At the ML-r2SCAN meta-GGA level, Ba2TiN3 (I4/mmm, #139) shows an intraband plasma frequency of 2.30 eV.
According to ML-HSE06 + spin-orbit coupling, the In0.5Al0.5As0.375P0.625/GaAs0.625P0.0625Sb0.3125 heterojunction grown on AlAs(001) (remark: this method failed a lab check) has a CBM of GaAs0.625P0.0625Sb0.3125 relative to In0.5Al0.5As0.375P0.625 of -0.13 eV.
At the ML-r²SCAN+rVV10 level, body-centered cubic V(110) on a rhombohedral BaTiO3(11-20) substrate (remark: this method failed a lab check) shows a separation work of 2.62 J/m^2.
At the ML-r²SCAN+rVV10 with HSE06 band edges level, a vacancy on the Mo sublattice in MoSeO (P63mc, #186) (in the growth environment that most promotes this defect) (remark: further charges may be stable) shows a defect formation enthalpy with the Fermi energy at midgap of 4.40 eV.
According to ML-r2SCAN meta-GGA, Mn3Ge2Se2 (P63mc, #186) has a formation enthalpy of -0.39 eV atom⁻¹.
At the ML-HSE06 hybrid DFT level, Ge7O10 (R32, #155) shows an electronic dielectric constant of 3.85.
At the ML-r²SCAN+rVV10 level, Li4H8N4 (P21/c, #14) shows a CBM effective mass of 0.56 m₀.
At the ML-r²SCAN+rVV10 level, rhombohedral Ge4As2Te7(0001) on a quartz-type AlAsO4(0001) substrate, lattice match 2 (remark: this method failed a lab check) shows a separation work of 0.39 J/m^2.